Surrogate-model predictions

crystal; method; remark; result
tetragonal MnAl(001)/hexagonal Pt2Si3(10-10) interface; ML-r²SCAN+rVV10; -; interface separation energy 3.1 J/m^2
cubic LuS(100)/rhombohedral LaCuO2(01-12) interface; ML-r²SCAN+rVV10; this method failed a lab check: work of separation; interface separation energy 1.3 J/m^2
C49 ZrSi2(010)/monoclinic Nb2Se3(10-1) interface; ML-r²SCAN+rVV10; -; interface separation energy 1.9 J/m^2
L21 Co2FeSi(111)/cubic ZrB12(111) interface; ML-r²SCAN+rVV10; -; interface separation energy 5.5 J/m^2
orthorhombic HfSi2(021)/cubic AcH2(110) interface; ML-r²SCAN+rVV10; -; interface separation energy 1.4 J/m^2
hexagonal Sc2O2S(0001)/rhombohedral RhF3(0001) interface; ML-r²SCAN+rVV10; -; interface separation energy 1.5 J/m^2
cubic PdCu3(110)/cubic RuAl(110) interface; ML-r²SCAN+rVV10; -; interface separation energy 3.5 J/m^2
kagome CoSn(20-21)/orthorhombic SrCaSn(100) interface; ML-r²SCAN+rVV10; this method failed a lab check: work of separation; interface separation energy 1.3 J/m^2
L12 VIr3(100)/cubic CdS(100) interface; ML-r²SCAN+rVV10; this method failed a lab check: work of separation; interface separation energy 3.1 J/m^2
cubic VN(100)/cubic NaCl(100) interface; ML-r²SCAN+rVV10; this method failed a lab check: work of separation; interface separation energy 0.4 J/m^2
I41/amd Mo2N(100) on Cmcm YGe(010); ML-r²SCAN+rVV10; -; interface separation energy 3.1 J/m^2
P6/mmm NbB2(11-20) on Fm-3m Ag(110); ML-r²SCAN+rVV10; -; interface separation energy 2.4 J/m^2
hexagonal Hf(10-11)/cubic SrMg(110) interface; ML-r²SCAN+rVV10; -; interface separation energy 1.9 J/m^2
TiN(001)–Zr(0001) interface; ML-r²SCAN+rVV10; this method has passed no lab check, and failed one on pairs that react; work of interfacial separation per unit area 3.3 J/m^2
BaWO4(101)–CuAu(101) interface; ML-r²SCAN+rVV10; this method failed a lab check: a work of adhesion's change between two substrates; work of interfacial separation per unit area 0.5 J/m^2
Sc(0001) on Al-ended Nb2AlC(0001) (211 MAX structure); ML-r²SCAN+rVV10; this method has passed no lab check, and failed one on pairs that react; work of interfacial separation per unit area 3.3 J/m^2
hexagonal Be(0001)/cubic InSb(100) interface; ML-r²SCAN+rVV10; this method failed a lab check: work of separation; interface separation energy 1 J/m^2
MoSi2(101)–Ba(110) interface; ML-r²SCAN+rVV10; this method has passed no lab check, and failed one on pairs that react; work of interfacial separation per unit area 2 J/m^2
orthorhombic RuB2(110)/MAX-phase Ti2GaN(0001) interface; ML-r²SCAN+rVV10; -; interface separation energy 5.9 J/m^2
orthorhombic KO(010)/cubic GaN(110) interface; ML-r²SCAN+rVV10; -; interface separation energy 0.8 J/m^2
Cmc21 MoP2(010) on P63/mmc Tc(10-11); ML-r²SCAN+rVV10; -; interface separation energy 4.1 J/m^2
cubic ZnS(100)/monoclinic ZrSe3(101) interface; ML-r²SCAN+rVV10; -; interface separation energy 0.6 J/m^2
P63/mmc Ti2InN(0001) on Im-3m Nb(100); ML-r²SCAN+rVV10; -; interface separation energy 4 J/m^2
R-3c Al2O3(01-12) on Cmcm DyCl3(010); ML-r²SCAN+rVV10; -; interface separation energy 0.4 J/m^2
cubic Laves phase YNi2(111)/cubic C(111) interface; ML-r²SCAN+rVV10; this method failed a lab check: work of separation; interface separation energy 4.7 J/m^2
α-W(100)/cubic Ar(111) interface; ML-r²SCAN+rVV10; this method failed a lab check: work of separation; interface separation energy 0.3 J/m^2
Pb(111) on LaInO3(010) (orthorhombic perovskite structure); ML-r²SCAN+rVV10; this method failed a lab check: a work of adhesion's change between two substrates; work of interfacial separation per unit area 1.8 J/m^2
I4/mmm TiH2(101) on I4/mcm Mo5Ge3(101); ML-r²SCAN+rVV10; -; interface separation energy 2.9 J/m^2
L12 ThRh3(111)/face-centered cubic Ag(110) interface; ML-r²SCAN+rVV10; -; interface separation energy 2.5 J/m^2
hexagonal Ta4AlC3(0001)/face-centered cubic Ag(111) interface; ML-r²SCAN+rVV10; -; interface separation energy 3.2 J/m^2
cubic ScAl3(110)/orthorhombic BiInO3(100) interface; ML-r²SCAN+rVV10; this method failed a lab check: work of separation; interface separation energy 2.5 J/m^2
α-Ti2Se(100)/tetragonal Ba2HfS4(001) interface; ML-r²SCAN+rVV10; this method failed a lab check: work of separation; interface separation energy 1.2 J/m^2